Estimated by a model fitted to DFT

1. P4/mmm TiAl(101) on Pm-3m NiAl(110): surrogate r²SCAN+rVV10 work of separation W_sep 3.33 J/m2
2. Co2B(101)/Hf2Si(101) interface: surrogate r²SCAN+rVV10 work of separation W_sep 4.29 J/m2
3. PtAl(111)/BaMg2P2(0001) interface: surrogate r²SCAN+rVV10 (remark: this method failed a lab check: work of separation) work of separation W_sep 1.94 J/m2
4. Co2FeSi(100)/RbGeI3(110) interface: surrogate r²SCAN+rVV10 (remark: this method failed a lab check: work of separation) work of separation W_sep 1.31 J/m2
5. Hf2Si(101)/Ti2AlN(0001) interface: surrogate r²SCAN+rVV10 work of separation W_sep 3.95 J/m2
6. Si(110)/KNiF3(100) interface: surrogate r²SCAN+rVV10 work of separation W_sep 0.61 J/m2
7. Ti2AlC(0001)/BaCu2S2(100) interface: surrogate r²SCAN+rVV10 (remark: this method failed a lab check: work of separation) work of separation W_sep 3.65 J/m2
8. P63/mmc Be(10-10) on P63/m LaBr3(11-20): surrogate r²SCAN+rVV10 (remark: this method failed a lab check: work of separation) work of separation W_sep 0.39 J/m2
9. BaHfN2(001)/Co3O4(100) interface: surrogate r²SCAN+rVV10 work of separation W_sep 2.73 J/m2
10. Cmcm ZrGe2(001) on P63/mmc K3Sb(10-11): surrogate r²SCAN+rVV10 (remark: this method failed a lab check: work of separation) work of separation W_sep 0.63 J/m2
11. GaP(111)B/RbLaO2(0001) interface: surrogate r²SCAN+rVV10 work of separation W_sep 0.63 J/m2
12. R-3m Y2C(0001) on P63/mmc Ti2InN(10-10): surrogate r²SCAN+rVV10 work of separation W_sep 1.36 J/m2
13. Fd-3m Bi2Sn2O7(110) on F-43m GaP(110): surrogate r²SCAN+rVV10 work of separation W_sep 0.91 J/m2
14. MoSi2(110)/Ti3AlC2(0001) interface: surrogate r²SCAN+rVV10 work of separation W_sep 4.69 J/m2
15. Hf5Ge3(10-11)/CuAl2(101) interface: surrogate r²SCAN+rVV10 work of separation W_sep 3.19 J/m2
16. WSi2(110)/MgPd(111) interface: surrogate r²SCAN+rVV10 work of separation W_sep 3.44 J/m2
17. Hf5Ge3(10-11)/Pm(0001) interface: surrogate r²SCAN+rVV10 work of separation W_sep 2.66 J/m2
18. TaNi2(110)/Pd3S(111) interface: surrogate r²SCAN+rVV10 work of separation W_sep 3.83 J/m2
19. Lu(0001)/Ba3Nb2O8(0001) interface: surrogate r²SCAN+rVV10 (remark: this method failed a lab check: work of separation) work of separation W_sep 0.83 J/m2
20. HfH2(101)/HfSi2(001) interface: surrogate r²SCAN+rVV10 work of separation W_sep 2.41 J/m2
21. ThNi2(10-11)/ScAl3(111) interface: surrogate r²SCAN+rVV10 work of separation W_sep 2.78 J/m2
22. Fm-3m ZrO2(110) on Cmcm CaPtO3(110): surrogate r²SCAN+rVV10 work of separation W_sep 2.65 J/m2
23. Ti2O3(01-12)/YCu5(10-10) interface: surrogate r²SCAN+rVV10 work of separation W_sep 2.05 J/m2
24. Ga(010) on Ta3N5(110) (pseudobrookite structure): surrogate r²SCAN+rVV10 (remark: this method failed its lab check) work of separation W_sep 1.17 J/m2
25. TiAl3(112)/Ag(100) interface: surrogate r²SCAN+rVV10 work of separation W_sep 2.3 J/m2
26. Sc(0001)/Sn-terminated orthorhombic perovskite-structured SrSnO3(010): surrogate r²SCAN+rVV10 (remark: this method failed a lab check: a work of adhesion's change between two substrates) work of separation W_sep 5.75 J/m2
27. Zr5Si3(0001)/CaCd2As2(0001) interface: surrogate r²SCAN+rVV10 (remark: this method failed a lab check: work of separation) work of separation W_sep 2.28 J/m2
28. Cu(001)/rock salt-structured ScN(001): surrogate r²SCAN+rVV10 (remark: this method failed its lab check) work of separation W_sep 1.58 J/m2
29. Cmcm CrB(010) on P-4m2 AlGaAs2(100) [zincblende (110)]: surrogate r²SCAN+rVV10 (remark: this method failed a lab check: work of separation) work of separation W_sep 2.86 J/m2
30. tetragonal YSi2(001)/LaCuOS(001) interface: surrogate r²SCAN+rVV10 (remark: this method failed a lab check: work of separation) work of separation W_sep 2.34 J/m2
31. ZrTe(11-20)/V5Si3(110) interface: surrogate r²SCAN+rVV10 work of separation W_sep 2.76 J/m2
32. NbIr(101)/Te2SO7(010) interface: surrogate r²SCAN+rVV10 (remark: this method failed a lab check: work of separation) work of separation W_sep 0.91 J/m2